Neural-network predictions:

Calculations on Ce<sub>3</sub>La<sub>3</sub>H<sub>6</sub>Br<sub>8</sub>Cl<sub>4</sub> [Cc] with ML-r2SCAN+rVV10 yield a hole density of states mass of 17.6 m_e. With ML-r2SCAN+rVV10, we obtain for CaSb<sub>2</sub>F<sub>12</sub> [P-1] a hole density of states mass of 25.5 m_e. Calculations on KCS<sub>2</sub>N<sub>5</sub> [P2<sub>1</sub>/c] with ML-r2SCAN yield a hole density of states mass of 10.5 m_e. With ML-r2SCAN, we obtain for Na2CeAs2 [P-3m1] a hole density of states mass of 6.9 m_e. With ML-r2SCAN+U, we obtain for Ru<sub>7</sub>FeTi<sub>14</sub>NO<sub>43</sub> [Pbcn] a hole density of states mass of 4.7 m_e. With ML-r2SCAN, we obtain for Rb3NaYbLuF10 [P1] a hole density of states mass of 28.5 m_e. With ML-r2SCAN+U, we obtain for Mn<sub>4</sub>NiCu<sub>3</sub>O<sub>12</sub> [Im-3] a hole density of states mass of 3.32 m_e. With ML-r2SCAN, we obtain for Ag<sub>3</sub>Bi<sub>2</sub>As<sub>3</sub>O<sub>12</sub> [C2/c] a hole density of states mass of 8.6 m_e.